Estimates for ideal, clean interfaces

* Ni(001)–MoSi2(110) interface: ML-predicted r2SCAN+rVV10 (remark: this method has passed no lab check, and failed one on pairs that react) work of separation 4.57 J m⁻²
* hexagonal YSF(10-10)/antifluorite K2Te(110) interface: ML-predicted r2SCAN+rVV10 work of separation 0.62 J m⁻²
* rhombohedral As(0001)/tetragonal TiAlN2(001) [rock salt (100)] interface: ML-predicted r2SCAN+rVV10 work of separation 1.35 J m⁻²
* NaCl-type PaN(100)/rhombohedral BaTiF6(11-20) interface: ML-predicted r2SCAN+rVV10 (remark: this method failed a lab check: work of separation) work of separation 1.33 J m⁻²
* orthorhombic CaSnO3(010)/cubic ZnSe(100) interface: ML-predicted r2SCAN+rVV10 work of separation 1.25 J m⁻²
* tetragonal HfSiS(001)/fcc Cu(111) interface: ML-predicted r2SCAN+rVV10 work of separation 1.18 J m⁻²
* Ni(111)–NbO(110) interface: ML-predicted r2SCAN+rVV10 (remark: this method has passed no lab check, and failed one on pairs that react) work of separation 3.33 J m⁻²
* Td-TaIrTe4(001)/rhombohedral SrSn2As2(0001) interface: ML-predicted r2SCAN+rVV10 work of separation 0.36 J m⁻²
* Tl(0001)–MgO(001) interface: ML-predicted r2SCAN+rVV10 (remark: this method failed a lab check: a work of adhesion's change between two substrates) work of separation 0.41 J m⁻²
* fcc Cu(111)/monoclinic Bi2O3(010) interface: ML-predicted r2SCAN+rVV10 (remark: this method failed a lab check: work of separation) work of separation 0.69 J m⁻²
* Fm-3m Ir(111) on Pnma YFeO3(110): ML-predicted r2SCAN+rVV10 (remark: this method failed a lab check: work of separation) work of separation 1.81 J m⁻²
* rhombohedral PtTe(0001)/rhombohedral CsICl2(12-32) interface: ML-predicted r2SCAN+rVV10 (remark: this method failed a lab check: work of separation) work of separation 0.21 J m⁻²
* orthorhombic MgGeN2(010)/monoclinic NdNbO4(010) interface: ML-predicted r2SCAN+rVV10 work of separation 1.98 J m⁻²
* Pm-3m RuAl(100) on Fm-3m YP(100): ML-predicted r2SCAN+rVV10 work of separation 3.45 J m⁻²
* cubic MgPd(110)/orthorhombic SrSn(111) interface: ML-predicted r2SCAN+rVV10 work of separation 1.45 J m⁻²
* P42/mnm GeO2(100) on F-43m NbRuSb(100): ML-predicted r2SCAN+rVV10 work of separation 1.65 J m⁻²
* P21/c MoO2(10-1) on R-3m Ti5Al2C3(0001): ML-predicted r2SCAN+rVV10 work of separation 4.2 J m⁻²
* Ta(110)–Sn-ended Zr2SnC(0001) interface: ML-predicted r2SCAN+rVV10 (remark: this method has passed no lab check, and failed one on pairs that react) work of separation 3.67 J m⁻²
* GaSe(0001) (P63/mmc)/orthorhombic SrGa2Te4(010) interface: ML-predicted r2SCAN+rVV10 work of separation 0.26 J m⁻²
* cubic Ni3Ge(110)/4H-CdBr2(0001) interface: ML-predicted r2SCAN+rVV10 (remark: this method failed a lab check: work of separation) work of separation 0.85 J m⁻²
* monoclinic SrBi2O4(100)/orthorhombic Sc2Te3(001) interface: ML-predicted r2SCAN+rVV10 work of separation 0.69 J m⁻²
* Pm-3m NiAl(110) on Pm-3m FeCo(110): ML-predicted r2SCAN+rVV10 work of separation 4.3 J m⁻²
* Fe2P-type Pd2Si(10-10)/orthorhombic CuTe(001) interface: ML-predicted r2SCAN+rVV10 work of separation 0.94 J m⁻²
* P-6m2 WC(10-10) on Pm-3n V3Si(110): ML-predicted r2SCAN+rVV10 work of separation 5.49 J m⁻²